Estimates for ideal, clean interfaces

With ML-r²SCAN+rVV10, we obtain for CuAu(101) on LaScO<sub>3</sub>(010) (orthorhombic perovskite type) (remark: this method failed a lab check: a work of adhesion's change between two substrates) a work of separation of 1.17 J/m².
Calculations on orthorhombic NiGe(101)/orthorhombic AlInN<sub>2</sub>(010) [wurtzite (10-10)] with ML-r²SCAN+rVV10 (remark: this method failed a lab check: work of separation) yield a work of separation of 2.08 J/m².
With ML-r²SCAN+rVV10, we obtain for hexagonal LaCu<sub>2</sub>(10-11)/cubic NdS(100) a work of separation of 1.32 J/m².
Calculations on cubic NiSi<sub>2</sub>(111)/orthorhombic CuSe<sub>2</sub>(010) with ML-r²SCAN+rVV10 yield a work of separation of 1.05 J/m².
Calculations on tetragonal Pt<sub>2</sub>Si(100)/monoclinic Nb<sub>2</sub>Se<sub>3</sub>(10-1) with ML-r²SCAN+rVV10 yield a work of separation of 0.95 J/m².
With ML-r²SCAN+rVV10, we obtain for cubic TmIn<sub>3</sub>(110)/cubic NdPt<sub>2</sub>(110) a work of separation of 2.9 J/m².
Calculations on rhombohedral Ni<sub>3</sub>Se<sub>2</sub>(10-11)/cubic SnTe(100) with ML-r²SCAN+rVV10 (remark: this method failed a lab check: work of separation) yield a work of separation of 0.57 J/m².
With ML-r²SCAN+rVV10, we obtain for cubic SrHg(100)/cubic TaN(100) a work of separation of 1.22 J/m².
Calculations on cubic PrHg(100)/rhombohedral Ca<sub>2</sub>AsI(10-11) with ML-r²SCAN+rVV10 (remark: this method failed a lab check: work of separation) yield a work of separation of 1.13 J/m².
With ML-r²SCAN+rVV10, we obtain for tetragonal Ba<sub>2</sub>Nb<sub>5</sub>O<sub>9</sub>(001)/tetragonal Ba<sub>2</sub>ZrO<sub>4</sub>(001) (remark: this method failed a lab check: work of separation) a work of separation of 2.54 J/m².
Calculations on Re(0001) on Al-terminated Ti<sub>2</sub>AlC(0001) (211 MAX type) with ML-r²SCAN+rVV10 (remark: this method has passed no lab check, and failed one on pairs that react) yield a work of separation of 4.18 J/m².
Calculations on Zn(0001) on SiO<sub>2</sub>(001) (α-cristobalite structure) with ML-r²SCAN+rVV10 (remark: this method failed a lab check: a work of adhesion's change between two substrates) yield a work of separation of 1.05 J/m².
With ML-r²SCAN+rVV10, we obtain for cubic PaIr<sub>3</sub>(110)/hexagonal ZnS(10-10) (remark: this method failed a lab check: work of separation) a work of separation of 2 J/m².
With ML-r²SCAN+rVV10, we obtain for TiAl(101) on Nb2C(0001) (anti-CdI2 structure) (remark: this method has passed no lab check, and failed one on pairs that react) a work of separation of 4.33 J/m².
Calculations on hexagonal CdSe(11-20)/cubic Sr<sub>3</sub>BiN(110) with ML-r²SCAN+rVV10 yield a work of separation of 0.88 J/m².
With ML-r²SCAN+rVV10, we obtain for Fddd Sc2Se3(001) on P-4m2 InGaSb2(100) [zincblende (110)] a work of separation of 0.47 J/m².
Calculations on cubic YAg(100)/orthorhombic Cd<sub>2</sub>GeAs<sub>4</sub>(001) with ML-r²SCAN+rVV10 (remark: this method failed a lab check: work of separation) yield a work of separation of 2.81 J/m².
With ML-r²SCAN+rVV10, we obtain for cubic LaS(100)/tetragonal NbP(001) a work of separation of 2.23 J/m².
With ML-r²SCAN+rVV10, we obtain for P-6m2 MoP(10-11) on P-62m SrAs(10-10) (remark: this method failed a lab check: work of separation) a work of separation of 2.16 J/m².
With ML-r²SCAN+rVV10, we obtain for tetragonal Mo<sub>5</sub>Ge<sub>3</sub>(100)/cubic Fe(100) a work of separation of 3.42 J/m².
With ML-r²SCAN+rVV10, we obtain for hexagonal Ti(10-10)/cubic SnF<sub>3</sub>(110) (remark: this method failed a lab check: work of separation) a work of separation of 3.8 J/m².
With ML-r²SCAN+rVV10, we obtain for orthorhombic Cu<sub>2</sub>GeTe<sub>3</sub>(010)/orthorhombic LaYO<sub>3</sub>(100) (remark: this method failed a lab check: work of separation) a work of separation of 0.95 J/m².
With ML-r²SCAN+rVV10, we obtain for F-43m BP(110) on P63/mmc SrAgP(0001) a work of separation of 0.95 J/m².
With ML-r²SCAN+rVV10, we obtain for hexagonal YGa<sub>2</sub>(10-11)/cubic Ta(110) a work of separation of 3.39 J/m².
Calculations on Pm-3m HoMg(110) on Fd-3m LaRu2(110) with ML-r²SCAN+rVV10 yield a work of separation of 3.15 J/m².
With ML-r²SCAN+rVV10, we obtain for Ba(110) on SrO(110) (rock salt type) (remark: this method failed a lab check: a work of adhesion's change between two substrates) a work of separation of 1.09 J/m².
Calculations on cubic AlSb(110)/monoclinic ZrSe<sub>3</sub>(001) with ML-r²SCAN+rVV10 yield a work of separation of 0.29 J/m².
Calculations on P63/mmc MnSb(10-10) on P63mc ZnS(10-10) [4H polytype] with ML-r²SCAN+rVV10 (remark: this method failed a lab check: work of separation) yield a work of separation of 0.51 J/m².
With ML-r²SCAN+rVV10, we obtain for cubic LaCd(110)/hexagonal NbN(10-10) a work of separation of 2.46 J/m².
Calculations on Cu(001) on W<sub>2</sub>B(101) (CuAl2 type) with ML-r²SCAN+rVV10 (remark: this method has passed no lab check, and failed one on pairs that react) yield a work of separation of 4.01 J/m².
Calculations on tetragonal MnPt(101)/orthorhombic KO(111) with ML-r²SCAN+rVV10 (remark: this method failed a lab check: work of separation) yield a work of separation of 0.54 J/m².
With ML-r²SCAN+rVV10, we obtain for I-43d Cu15Si4(110) on P-4m2 HgCdTe2(100) [zincblende (110)] (remark: this method failed a lab check: work of separation) a work of separation of 1.46 J/m².